{"compound": "monoclinic Cs6 Sc4 Se3 Te9 Y2", "space_group": "#15", "method": "ML-hybrid DFT (HSE06)", "predicted bandgap [eV]": 2.1}
{"compound": "tetragonal barium copper antimonide (BaCu4Sb2)", "space_group": "#136", "method": "ML-hybrid DFT (HSE06)", "predicted bandgap [eV]": 0.0}
{"compound": "Rb2Ru(OH)6", "space_group": "P-3", "method": "ML-hybrid DFT (HSE06)", "predicted bandgap [eV]": 2.4}
{"compound": "orthorhombic lithium gallium phosphide (Li3GaP2)", "space_group": "#64", "method": "ML-GW (G0W0 from r2SCAN)", "predicted bandgap [eV]": 2.3}
{"compound": "SmCuF5", "space_group": "C2/c", "method": "ML-hybrid DFT (HSE06)", "remark": "4f levels left out", "predicted bandgap [eV]": 5.1}
{"compound": "orthorhombic gold boride (AuB3)", "space_group": "#65", "method": "ML-hybrid DFT (HSE06)", "predicted bandgap [eV]": 0.0}
{"compound": "triclinic As1 Co1 O5 V1", "space_group": "#2", "method": "ML-hybrid DFT (HSE06)", "predicted bandgap [eV]": 2.8}
{"compound": "InHfSe2", "space_group": "R3m", "method": "ML-hybrid DFT (HSE06)", "predicted bandgap [eV]": 0.0}
{"compound": "tetragonal Ba2 Br2 O2 Sr1", "space_group": "#139", "method": "ML-hybrid DFT (HSE06)", "predicted bandgap [eV]": 4.0}
{"compound": "monoclinic barium protactinium tantalum oxide (Ba10Pa7TaO30)", "space_group": "#6", "method": "ML-DD-RSH-CAM with spin-orbit coupling", "predicted bandgap [eV]": 6.0}
{"compound": "triclinic rubidium potassium phosphide (Rb2KP)", "space_group": "#1", "method": "ML-GW (G0W0 from r2SCAN)", "predicted bandgap [eV]": 1.2}
{"compound": "hexagonal Ge4 H27 N9", "space_group": "#177", "method": "ML-hybrid DFT (HSE06)", "predicted bandgap [eV]": 4.0}
{"compound": "hexagonal Ba6 Bi1 La2 P3 S6", "space_group": "#187", "method": "ML-hybrid DFT (HSE06)", "predicted bandgap [eV]": 1.3}
{"compound": "rhombohedral Mg1 O6 Sc2 Sn1", "space_group": "#148", "method": "ML-HSE06+D3", "predicted bandgap [eV]": 5.8}
{"compound": "tetragonal Ba4 O16 Te1 W3", "space_group": "#81", "method": "ML-PBE0", "predicted bandgap [eV]": 6.2}
{"compound": "orthorhombic Cs4 P2 Se2 Sn1 Zn1", "space_group": "#49", "method": "ML-hybrid DFT (HSE06)", "predicted bandgap [eV]": 2.2}
{"compound": "monoclinic C6H8TiO4", "space_group": "#15", "method": "ML-hybrid DFT (HSE06)", "predicted bandgap [eV]": 4.1}
{"compound": "triclinic Ca4 Cs7 P45", "space_group": "#2", "method": "ML-hybrid DFT (HSE06)", "predicted bandgap [eV]": 2.6}
{"compound": "hexagonal F2 H1 La1", "space_group": "#194", "method": "ML-HSE06+D3", "predicted bandgap [eV]": 6.3}
{"compound": "Rb2NaTlF6", "space_group": "Fm-3m", "method": "ML-hybrid DFT (HSE06)", "predicted bandgap [eV]": 5.7}
{"compound": "monoclinic potassium uranium plutonium selenide (K2UPuSe4)", "space_group": "#10", "method": "ML-hybrid DFT (HSE06)", "predicted bandgap [eV]": 0.6}
{"compound": "trigonal Be1 C2 Mg1 Si1", "space_group": "#156", "method": "ML-hybrid DFT (HSE06)", "predicted bandgap [eV]": 2.3}
{"compound": "monoclinic magnesium zinc oxide (Mg2ZnO3)", "space_group": "#9", "method": "ML-DD-r2SCANH with spin-orbit coupling", "predicted bandgap [eV]": 5.9}
{"compound": "monoclinic C5H4N4O", "space_group": "#14", "method": "ML-hybrid DFT (HSE06)", "predicted bandgap [eV]": 3.8}
{"compound": "monoclinic Ag2 F8 H2 Pt1", "space_group": "#12", "method": "ML-hybrid DFT (HSE06)", "predicted bandgap [eV]": 3.5}
{"compound": "monoclinic Rh-Pd-Cu compound RhPd6Cu", "space_group": "#12", "method": "ML-hybrid DFT (HSE06)", "predicted bandgap [eV]": 0.0}
{"compound": "Mn2P", "space_group": "P4/nmm", "method": "ML-hybrid DFT (HSE06)", "predicted bandgap [eV]": 0.0}
{"compound": "KY2GaSe5", "space_group": "I4/mcm", "method": "ML-hybrid DFT (HSE06)", "predicted bandgap [eV]": 1.6}
{"compound": "monoclinic CsTcO4 (cesium pertechnetate)", "space_group": "#14", "method": "ML-PBE0", "predicted bandgap [eV]": 6.1}
{"compound": "orthorhombic rubidium silver fluoride (RbAgF2)", "space_group": "#54", "method": "ML-hybrid DFT (HSE06)", "predicted bandgap [eV]": 3.5}
{"compound": "AgSmSnTe3", "space_group": "P21/m", "method": "ML-hybrid DFT (HSE06)", "remark": "4f levels left out", "predicted bandgap [eV]": 1.2}
{"compound": "C10H17N3O6", "space_group": "P-1", "method": "ML-hybrid DFT (HSE06)", "predicted bandgap [eV]": 4.8}